Machine-learning estimates, not calculations

According to estimated HSE06, an Ag atom occupying a Hf site paired with a Ti_Hf substitution in monoclinic HfO2 has a pair binding energy for a Fermi level at the conduction band's bottom of -0.79 eV. At the surrogate HSE06 level, F on O's site next to Zn on Ti's site in rutile TiO2 (P42/mnm) shows a defect-pair binding energy for F_O(+1) + Zn_Ti(-2) → F_O–Zn_Ti(-1) of 0.26 eV. At the estimated HSE06 level, In occupying one Zr site with a single F interstitial as its nearest neighbour in monoclinic ZrO2 shows a neutral-state association energy of 1.46 eV. At the ML-predicted HSE06 level, Ba on Ga's site next to P on Ga's site in β-Ga2O3 (C2/m) shows a binding energy, neutral complex from neutral partners of 3.22 eV. According to surrogate HSE06, a complex of substitutional calcium on the lanthanum sublattice and iron in place of one aluminum atom in rhombohedral LaAlO3 (R-3c) has a binding energy for Ca_La(-1) + Fe_Al(+2) → Ca_La–Fe_Al(+1) of 0.45 eV. At the ML-HSE06 level, a single Fe atom replacing Be paired with Mg occupying one Be site at nearest-neighbour distance in wurtzite BeO (P63mc) shows a complex binding energy for total charge +1 of 0.1 eV. At the ML-estimated HSE06 level, germanium on the magnesium site next to substitutional hafnium on the magnesium sublattice in rock-salt MgO shows a binding energy (positive if they attract) (Ge_Mg(0) + Hf_Mg(0) → Ge_Mg–Hf_Mg(0)) of 1.4 eV. At the ML-predicted HSE06 level, the first-neighbour pair formed by one Ni atom in an interstitial position and Ge occupying one B site in h-BN (P63/mmc) shows a fixed-charge binding energy (q = 0) of 1.39 eV. At the ML-HSE06 level, Zr in place of one In atom beside S in place of one O atom in bixbyite In2O3 shows a binding energy of the neutral pair of -0.25 eV. According to surrogate HSE06, an extra C atom between lattice sites paired with Mn substituting for Ga at nearest-neighbour distance in zinc-blende GaAs has a binding energy for Mn_Ga(-1) + C_i(0) → Mn_Ga–C_i(-1) of 0.63 eV. At the ML-predicted HSE06 level, Ag on C's site next to B on Si's site in 4H-SiC shows a complex binding energy for total charge -3 of 0.27 eV. According to estimated HSE06, As on the Sn sublattice with F on the O sublattice as its nearest neighbour in cassiterite (SnO2) has a binding energy (positive if they attract) (between neutral defects) of 1.13 eV. According to ML-estimated HSE06, an extra, interstitial N atom beside C substituting for N in wurtzite AlN has a Fermi-level-dependent binding energy at the valence band's top of 2.25 eV. At the ML-estimated HSE06 level, Al at a site normally held by Ga immediately neighbouring Re at a site normally held by Ga in wurtzite GaN shows a neutral-state association energy of 0.02 eV. According to ML-estimated HSE06, a complex of Pt at a Si site and interstitial Be in diamond cubic Si (Fd-3m) has a neutral binding energy of 1.22 eV. According to ML-predicted HSE06, a nearest-neighbor pair of zinc at a hafnium site and a Ti_Zr substitution in HfZrO4 (Pc) (an ordered alloy) has a binding energy (positive if they attract) (Fermi level at the host's own trapped hole's level) of 0.22 eV. According to surrogate HSE06, Fe on La's site next to N on O's site in hexagonal La2O3 has a binding energy (positive if they attract) (Fe_La(0) + N_O(+5) → Fe_La–N_O(+5)) of 1.41 eV. At the surrogate HSE06 level, the nearest-neighbour configuration of a single Li atom replacing Ga and Mg occupying one Ga site in cubic GaSb shows a binding energy (positive if they attract) (Fermi level at mid-gap) of -0.49 eV. At the ML-predicted HSE06 level, Sc occupying one Ti site as a nearest neighbour of the Fe_Sr substitutional defect in tetragonal SrTiO3 shows a binding energy (Fermi level at the host's own trapped hole's level) of 0.26 eV. At the surrogate HSE06 level, Al on In's site next to Ga on Zn's site in crystalline InGaZnO4, with Ga and Zn ordered in rows shows an energy released by the reaction Al_In(0) + Ga_Zn(+1) → Al_In–Ga_Zn(+1) of 0.04 eV. According to estimated HSE06, Y on Si's site next to interstitial C in alpha-quartz SiO2 has a binding energy (Fermi level at the valence band's top) of 0.85 eV. According to ML-estimated HSE06, a complex of one In atom in place of a host Al atom and an interstitial F atom at nearest-neighbour separation in sapphire (Al2O3) has a binding energy when E_F lies at the valence band's top of 0.06 eV. According to ML-estimated HSE06, K on Si's site next to Mn on Zr's site in zircon, ZrSiO4 has a defect-pair binding energy for K_Si(-1) + Mn_Zr(0) → K_Si–Mn_Zr(-1) of 1.37 eV. According to ML-estimated HSE06, the first-neighbour pair formed by the Zn_Sc substitutional defect and one N atom in place of a host O atom in cubic Sc2O3 has a binding energy of the 0 complex of 1.08 eV. According to estimated HSE06, the first-neighbour pair formed by the Se_Si substitutional defect and Ga at a site normally held by Ge in zinc-blende SiGe (an ordered alloy) has a binding energy (positive if they attract) (between neutral defects) of 1.52 eV. According to surrogate HSE06, a nearest-neighbor pair of a chromium atom at an interstitial site and a tantalum atom occupying a germanium site in rutile GeO2 has a binding energy for all-neutral constituents of 0.51 eV. According to ML-predicted HSE06, an extra Cl atom between lattice sites directly beside Cd occupying one Ga site in zinc-blende GaP (F-43m) has a binding energy evaluated at the conduction band's bottom of -0.14 eV. According to estimated HSE06, Na on Si's site next to interstitial Li in beta-Si3N4 has a binding energy for E_F pinned at the conduction band's bottom of 0.61 eV. According to estimated HSE06, one Nb atom in place of a host Zn atom in the first coordination shell of interstitial Li in wurtzite ZnO has a pair binding energy (Nb_Zn(+3) + Li_i(+1) → Nb_Zn–Li_i(+4)) of -1.32 eV. At the ML-predicted HSE06 level, the Te_As-W_Ga pair in CuAu-I ordered InGaAs2 (an ordered alloy) shows a neutral complex dissociation energy of -0.12 eV. According to ML-estimated HSE06, an Al_Cd substitution next to germanium on the cadmium site in zinc-blende CdTe has an association energy for Al_Cd(+1) + Ge_Cd(+2) → Al_Cd–Ge_Cd(+3) of -0.43 eV. At the estimated HSE06 level, the N_O-Ti_Cu pair in cuprite Cu2O shows a binding energy (positive if they attract) (between neutral defects) of 2.2 eV.